Estimated by a model fitted to DFT

Within ML-r²SCAN+rVV10, bcc Na(110) deposited on hexagonal TiB2(10-11) is found to have a work of separation per unit area of 1.32 J m-2. Within ML-r²SCAN+rVV10, rhombohedral Bi(0001) deposited on cubic KMnF3(111) (remark: this method failed a lab check: work of separation) is found to have a work of separation per unit area of 0.39 J m-2.